Predictions of a model fitted to DFT for known or invented materials (not first-principles results).

With ML-HSE06, we obtain for Be on the B site (BeB) in K₃BAs₂ (C2/c) (remark: further charges may be stable) a (0/-1) charge transition level above the VBM of 0.76 eV.
With ML-HSE06, we obtain for a native As interstitial (Asᵢ) in ordered In₀.₇₅Al₀.₂₅As (P4̄3m) (remark: further charges may be stable) a (0/-1) charge transition level above the VBM of 1.03 eV.
Calculations on Zr on the Er site (ZrEr) in Er₃CuSnS₇ (P6₃) with ML-r²SCAN with HSE06 band edges (remark: further charges may be stable; 4f levels left out) yield a (0/-1) charge transition level above the VBM of 2.19 eV.
Calculations on C on the O site (CO) in Ba₄Ti₃O₁₀ (Fmm2) with ML-r²SCAN with HSE06 band edges (remark: further charges may be stable) yield a (0/-1) charge transition level above the VBM of 2.59 eV.
Calculations on Ac on Ag's site in AcAgSe2 (P21/c) with ML-HSE06 (remark: further charges may be stable) yield a (0/-1) charge transition level above the VBM of 2.06 eV.
Calculations on Cr on the Be site (CrBe) in ordered BeSe₀.₇₅Te₀.₂₅ (Pmn2₁) with ML-HSE06 (remark: further charges may be stable) yield a (0/-1) charge transition level above the VBM of 2.00 eV.
With ML-r²SCAN with HSE06 band edges, we obtain for Se on Te's site in Cu3NbTe2S2 (Cmm2) (remark: further charges may be stable) a (0/-1) charge transition level above the VBM of 1.93 eV.
Calculations on Zn on Sc's site in Sc2ZnSe4 (Pnma) with ML-r²SCAN with HSE06 band edges (remark: further charges may be stable) yield a (0/-1) charge transition level above the VBM of 0.14 eV.